compound & space group & method & width of hyperbolic range [eV] \\
\hline
Ba3Sr4Mg2 & C2/m & ML-r²SCAN & 0.000 \\
PtGaZn & P6$_3$/mmc & ML-r²SCAN & 0.000 \\
ScPd12In3 & P4/mmm & ML-r²SCAN & 0.000 \\
ZrMn2SiC & Cmcm & ML-r²SCAN & 0.000 \\
Cu$_2$InSn & Amm2 & ML-r²SCAN & 0.000 \\
NdAuGe$_3$ & I4mm & ML-r²SCAN & 0.000 \\
Ga$_9$TiIn$_2$ & P4/mmm & ML-r²SCAN & 0.000 \\
Tb$_2$Al$_3$Si$_2$ & C2/m & ML-r²SCAN & 0.000 \\
Nb6V2B11 & P-42m & ML-r²SCAN & 0.000 \\
Sc$_4$GaPd$_2$In & R$\bar{3}$m & ML-r²SCAN & 0.000 \\
La$_2$CaSn$_2$ & P4/mbm & ML-r²SCAN & 0.000 \\
LaMgZn$_2$Pt$_2$ & P$\bar{3}$m1 & ML-r²SCAN & 0.000 \\
Ca$_2$NiPt$_4$Ge$_3$ & P$\bar{4}$m2 & ML-r²SCAN & 0.000 \\
NiMnSn & P4/nmm & ML-r²SCAN & 0.000 \\
Th5Ag2Sb & I4/mcm & ML-r²SCAN & 0.000 \\
Zr$_3$TaN & Cmcm & ML-r²SCAN & 0.000 \\